| Compound | Space group | Theory | Remark | Result |
|---|---|---|---|---|
| Y3GaTe6 | Cmc21 | ML-r²SCAN | - | m_h* 0.49 m0 |
| Li3Ga3N4 | R3m | ML-HSE | - | formation enthalpy -0.48 eV per atom |
| single-layer ZrS3 on a Nb2CS2 electrode | - | ML-r2SCAN+rVV10 with HSE06 band edges | this method failed a lab check | Schottky barrier Φ_n 1.04 eV |
| C13H13AgCl2O2S | P-1 | ML-r2SCAN+rVV10 | - | electron band mass 5.8 m0 |